{"formula": "rhombohedral GdMg2TaO6", "sg": "R3", "case": "(10-17) surface", "xc": "ML-r²SCAN", "surface energy [J/m²]": 1.34}
{"formula": "monoclinic Sr2ZnO3", "sg": "Pc", "xc": "ML-r²SCAN", "mean lattice thermal conductivity with one isotope of each element at 300 K by the Boltzmann equation in r2SCAN [W/(m K)]": 2.57}
{"formula": "K2NiF6", "sg": "P63mc", "xc": "ML-r²SCAN", "electron effective mass [electron masses]": 7.9}
{"formula": "tetragonal Sr3Co2N3", "sg": "I4/mmm", "case": "(114) surface", "xc": "ML-r²SCAN", "adsorption energy of F by r2SCAN [eV]": -2.67}
{"formula": "orthorhombic CsV(HIrO3)2", "sg": "Cmc2_1", "case": "300 K", "xc": "ML-r2SCAN+U", "isotopically pure lattice thermal conductivity [W/(m K)]": 4.3}
{"formula": "Ta7C6", "sg": "P-1", "xc": "ML-r²SCAN", "formation energy [eV per atom]": -0.69}
{"formula": "a-Al2O3–TiIn interface", "xc": "ML-r²SCAN", "remark": "a learned potential made the glass; this method failed a lab check", "effective work function [eV]": 3.99}
{"formula": "Mg(0001) on SiC(110) (zinc blende structure)", "xc": "ML-r2SCAN+rVV10 with HSE06 band edges", "electron barrier [eV]": 0.55}
{"formula": "rhombohedral LaNd2V2PO12", "sg": "R3m", "xc": "ML-r²SCAN", "bulk modulus [GPa]": 127}
{"formula": "non-crystalline Ge25S51Sb13Se11", "xc": "ML-r2SCAN+D3", "remark": "a learned potential made the glass", "formation energy [eV/atom]": -0.24}
{"formula": "triclinic Pd13Se2", "sg": "P-1", "case": "(001) surface", "xc": "ML-r²SCAN", "adsorption energy of S by r2SCAN [eV]": -1.65}
{"formula": "orthorhombic BaSrGa2Se5", "sg": "Pbca", "xc": "ML-HSE06", "electronic permittivity": 5.69}
{"formula": "tetragonal Fr2MnF5", "sg": "I4mm", "xc": "ML-r2SCAN+U+rVV10", "hole mass [m_e]": 5.8}
{"formula": "a-Al2O3–LuSn interface", "xc": "ML-r²SCAN", "remark": "a learned potential made the glass", "unrelaxed work of separation [J/m²]": 2.14}
{"formula": "tetragonal Cs2HgO2", "sg": "I4/mmm", "xc": "ML-r²SCAN", "electronic permittivity": 3.15}
{"formula": "Li6V2O7", "sg": "C2/c", "xc": "ML-r2SCAN+rVV10", "formation energy [eV per atom]": -2.44}